Task: estimate the ML-DFT-r2SCAN result for tetragonal Co$_4$Ni$_5$Si(100) (P4/m).
Answer: workfunction 4.55 eV